| Crystal | Theory | Remark | Formation energy [eV/atom] |
|---|---|---|---|
| amorphous silicon-arsenic-tellurium (7 at.% Si, 19 at.% As and 74 at.% Te) | ML-r2SCAN+D3 | a learned potential made the glass | 0.10 |
| amorphous germanium-antimony-selenium-sulfur (16 at.% Ge, 6 at.% Sb, 51 at.% Se and 27 at.% S) | ML-r2SCAN+D3 | a learned potential made the glass | -0.10 |
| amorphous germanium-arsenic-selenium-sulfur (16 at.% Ge, 16 at.% As, 31 at.% Se and 37 at.% S) | ML-r2SCAN+D3 | a learned potential made the glass | -0.13 |
| amorphous magnesium-selenium (58 at.% Mg and 42 at.% Se) | ML-r2SCAN+D3 | a learned potential made the glass | -1.40 |
| amorphous Si50Al34Y16 oxynitride with 21% N | ML-r2SCAN | a learned potential made the glass | -2.69 |
| amorphous La/Mg-doped SiO2 (7 cation % La and 6 cation % Mg) | ML-r2SCAN | a learned potential made the glass | -2.97 |
| amorphous germanium-silicon-antimony-tellurium-sulfur (31 at.% Ge, 6 at.% Si, 18 at.% Sb, 33 at.% Te and 12 at.% S) | ML-r2SCAN+D3 | a learned potential made the glass | 0.00 |
| amorphous Y55Si21V16Ti8 oxide | ML-r2SCAN | a learned potential made the glass | -3.33 |
| amorphous Ta14.9Si11.2La7.8O55.5N10.6 | ML-r2SCAN | a learned potential made the glass | -2.81 |
| amorphous La22.1Ta14.7O50N13.3 | ML-r2SCAN | a learned potential made the glass | -2.89 |
| amorphous Al43Si37Ti20 oxynitride with 22% N | ML-r2SCAN | a learned potential made the glass | -2.58 |
| amorphous Ga9Ge21Sb8Se62 | ML-r2SCAN+D3 | a learned potential made the glass | -0.27 |
| amorphous Al/Y-doped SiO2 (9 cation % Al and 6 cation % Y) | ML-r2SCAN | a learned potential made the glass | -2.97 |
| amorphous silicon-arsenic-selenium (15 at.% Si, 52 at.% As and 33 at.% Se) | ML-r2SCAN+D3 | a learned potential made the glass | -0.07 |
| amorphous germanium-arsenic-tellurium-sulfur (6 at.% Ge, 13 at.% As, 72 at.% Te and 9 at.% S) | ML-r2SCAN+D3 | a learned potential made the glass | 0.08 |
| amorphous germanium-antimony-tellurium (22 at.% Ge, 9 at.% Sb and 69 at.% Te) | ML-r2SCAN+D3 | a learned potential made the glass | 0.06 |
| amorphous Sc15.5Si12.7Sr11.5O60.2 | ML-r2SCAN | a learned potential made the glass | -3.36 |
| amorphous Si21.1Mg9.8Sc6.8O62.3 | ML-r2SCAN | a learned potential made the glass | -3.05 |
| amorphous Sb39Sc37Al24 oxide | ML-r2SCAN | a learned potential made the glass | -2.73 |
| amorphous germanium-silicon-arsenic-tellurium-selenium (14 at.% Ge, 9 at.% Si, 39 at.% As, 12 at.% Te and 26 at.% Se) | ML-r2SCAN+D3 | a learned potential made the glass | -0.03 |
| amorphous Al18Mg10.8Ti5.6Ge5.6O60.1 | ML-r2SCAN | a learned potential made the glass | -2.92 |
| amorphous germanium-selenium (22 at.% Ge and 78 at.% Se) | ML-r2SCAN+D3 | a learned potential made the glass | -0.10 |
| amorphous Si26.1Al5.2Sc3.5O65.2 | ML-r2SCAN | a learned potential made the glass | -3.00 |
| amorphous La38Sc37Si25 oxide | ML-r2SCAN | a learned potential made the glass | -3.47 |
| amorphous Si89Mn11 oxide | ML-r2SCAN | a learned potential made the glass | -2.81 |
| amorphous Si21.4Al9.9Sr5.5O63.2 | ML-r2SCAN | a learned potential made the glass | -3.06 |
| amorphous Mg23Si20.4O42.5N14.2 | ML-r2SCAN | a learned potential made the glass | -2.43 |
| amorphous Si76Mg18Ta6 oxynitride with 7% N | ML-r2SCAN | a learned potential made the glass | -2.75 |
| amorphous Si22.9La8.8Al8.4O35.9N23.9 | ML-r2SCAN | a learned potential made the glass | -2.37 |
| amorphous Si29.1Sr6.4Sc4.4O38.5N21.7 | ML-r2SCAN | a learned potential made the glass | -2.35 |
| amorphous Si95Ta3Y2 oxynitride with 6% N | ML-r2SCAN | a learned potential made the glass | -2.79 |
| amorphous Sr66Si34 oxynitride with 24% N | ML-r2SCAN | a learned potential made the glass | -2.59 |